crystal	functional	φBn [eV]
Li(110) coating on AlF₃(01−12)	ML-r²SCAN+rVV10 with HSE06 band edges	2.01
Fe(110) coating on LaPO₄(010)	ML-r²SCAN+rVV10 with HSE06 band edges	3.23